According to ML-r2SCAN, TbIr3Ni2 (P4/mmm, no. 123) has a resistivity ρ at 300 K of 29.2 μΩ-cm.

At the ML-PBEsol level, RhPt3Sb8 (P2/m, no. 10) shows a resistivity ρ at 300 K of 20.8 μΩ-cm.

According to ML-r2SCAN, Zr4BeSiB6 (Pmm2) has a resistivity ρ at 300 K of 10.8 μΩ-cm.

At the ML-r2SCAN level, TaIr (Pmma, no. 51) shows a resistivity ρ at 300 K of 23.3 μΩ-cm.

According to ML-PBEsol+SOC, Zr2V3Ga25Ni5 (P3m1, no. 156) has a resistivity ρ at 300 K of 59 μΩ-cm.

At the ML-PBEsol level, Ta2CoSe2Ba4 (R3m, no. 160) shows a resistivity ρ at 300 K of 82 μΩ-cm.

At the ML-PBEsol+SOC level, TaCu (Cmcm, no. 63) shows a resistivity ρ at 300 K of 22.3 μΩ-cm.

At the ML-r2SCAN level, In2CuSn2Bi5 (I4mm, no. 107) shows a resistivity ρ at 300 K of 49 μΩ-cm.

According to ML-r2SCAN, CaAl2Si2 (Cmcm, no. 63) has a resistivity ρ at 300 K of 47 μΩ-cm.

According to ML-r2SCAN, PaOICl (R3m) has a resistivity ρ at 300 K of 101 μΩ-cm.

At the ML-r2SCAN level, ScCu3 (Pm-3m, no. 221) shows a resistivity ρ at 300 K of 14.0 μΩ-cm.

According to ML-r2SCAN, Cs2Au3Se4 (Fmmm) has a resistivity ρ at 300 K of 112 μΩ-cm.

According to ML-r2SCAN, Na3Ag2 (P4_2/mnm, no. 136) has a resistivity ρ at 300 K of 15.2 μΩ-cm.

According to ML-r2SCAN, Sc8C7 (Fm-3m) has a resistivity ρ at 300 K of 85 μΩ-cm.

According to ML-PBEsol, NbFe2B4 (Immm) has a resistivity ρ at 300 K of 19.3 μΩ-cm.

At the ML-r2SCAN level, La2MoIrPdC2 (I4/mmm, no. 139) shows a resistivity ρ at 300 K of 28.1 μΩ-cm.

At the ML-r2SCAN level, TbCu2Ge2 (I4/mmm, no. 139) shows a resistivity ρ at 300 K of 12.8 μΩ-cm.

At the ML-r2SCAN level, FeNb2 (P-3m1) shows a resistivity ρ at 300 K of 34.2 μΩ-cm.

According to ML-PBEsol, Co5As4Rh3 (Pm-3m, no. 221) has a resistivity ρ at 300 K of 31.7 μΩ-cm.

At the ML-r2SCAN level, Fe2Te3MoS5 (P4mm, no. 99) shows a resistivity ρ at 300 K of 81 μΩ-cm.

At the ML-r2SCAN level, SrYMg2Cu2 (Cm, no. 8) shows a resistivity ρ at 300 K of 33.4 μΩ-cm.

At the ML-PBEsol+SOC level, ErVGa2Pt8 (P-6m2, no. 187) shows a resistivity ρ at 300 K of 50 μΩ-cm.

At the ML-r2SCAN level, MnB2 (Immm) shows a resistivity ρ at 300 K of 25.2 μΩ-cm.

According to ML-r2SCAN, Hf3GeN2 (P6_3/mmc, no. 194) has a resistivity ρ at 300 K of 35.5 μΩ-cm.

At the ML-r2SCAN level, Cr2CN (P-6m2, no. 187) shows a resistivity ρ at 300 K of 10.0 μΩ-cm.

According to ML-r2SCAN, LaCuMg2 (P4/nmm, no. 129) has a resistivity ρ at 300 K of 38.6 μΩ-cm.

According to ML-r2SCAN, Sr3In2Ge (Cmcm, no. 63) has a resistivity ρ at 300 K of 90 μΩ-cm.

According to ML-PBEsol, Sc2LuN3 (P-3m1, no. 164) has a resistivity ρ at 300 K of 27.5 μΩ-cm.

At the ML-r2SCAN level, Ti3InO (Cmcm, no. 63) shows a resistivity ρ at 300 K of 52 μΩ-cm.

According to ML-PBEsol, Cu2GaAl2 (P-3m1, no. 164) has a resistivity ρ at 300 K of 6.8 μΩ-cm.

According to ML-r2SCAN, Er2BeFeC4 (Immm) has a resistivity ρ at 300 K of 49 μΩ-cm.

According to ML-PBEsol+SOC, Cd14Ga7SnPt24 (P4/mmm) has a resistivity ρ at 300 K of 10.1 μΩ-cm.